| Formula | Space group | Case | Method | Result |
|---|---|---|---|---|
| CaFe2B4 | Immm | - | ML-DFT-r2SCAN | modulus of rigidity (G) 135 GPa |
| VZn2As3O12(1 1 -2) slab | P-1 | from the bulk band edges | ML-DFT-r2SCAN | ionization energy 8.25 eV |